Properties predicted by machine learning for real and hypothetical materials (not first-principles results)

ML-DFT-r2SCAN run on AuAs2 in Pnnm finished: bare plasma frequency ω_pl = 5.49 eV
ML-DFT-r2SCAN run on TiIn2Pb5 in I4/mmm finished: formation energy per atom = 0.06 eV atom⁻¹
ML-r2SCAN+rVV10 run on N6H2AsO2F5 in No. 4 finished: estimated bandgap energy = 3.73 eV
ML-DFT-HSE06 run on amorphous Si67Sc17Mg16 oxide (remark: a learned potential made the glass) finished: estimated E_g (with band tails) = 5.63 eV
ML-HSE06 + SOC run on InxGa1−xAs (x = 0.375)/In0.25Al0.6875Ga0.0625As, strained to In0.875Al0.125As (001) (remark: this method failed a lab check) finished: conduction band offset ΔE_c (positive if lower in In0.375Ga0.625As) = 0.79 eV
ML-DFT-HSE06 run on WAlN3 in No. 148, N vacancy defect (remark: further charges may be stable) finished: (0/-1) charge transition level above the VBM = 2.42 eV
ML-DFT-r2SCAN run on fcc Zn, Mn in dilute solid solution finished: heat of solution with respect to the pure elemental solute = -0.03 eV
ML-r2SCAN+rVV10 run on a-SnHfWZrOx (Sn:Hf:W:Zr = 66:21:7:6) (remark: a learned potential made the glass) finished: Young's modulus E = 125 GPa
ML-DFT-r2SCAN run on amorphous S81Al19 oxynitride with 11% N (remark: a learned potential made the glass) finished: estimated E_g (with band tails) = 3.75 eV
ML-r2SCAN with HSE06 band edges run on ordered Ga0.25Al0.75P in No. 215, Al-site Mg, under the most favorable growth conditions for the defect (remark: further charges may be stable) finished: defect formation energy with E_F halfway between the VBM and CBM = 0.67 eV
ML-DFT-r2SCAN run on FeKSe2(11-2) surface in No. 15 finished: ionization potential = 4.79 eV
ML-RPBE run on La5N3(100) surface in No. 12 finished: RPBE adsorption energy of H = -0.89 eV
ML-DFT-r2SCAN run on Zr5O3(011) surface in No. 26 finished: γ_surf = 1.73 J/m2
ML-DFT-r2SCAN run on WKO3F in No. 2 finished: B_0 = 34.3 GPa
an ML model of a dielectric-dependent hybrid + SOC run on SrHfO3/SrxPb1−xTiO3 (x = 0.5), strained to BaHf0.75Sn0.25O3 (001) (remark: this method failed a lab check) finished: conduction band offset ΔE_c (positive if lower in SrHfO3) = -2.39 eV
ML-r2SCAN+rVV10 run on 2L-CuAlP2Se6 (remark: this method failed a lab check) finished: energy per unit area required to separate the layers = 0.270 J/m2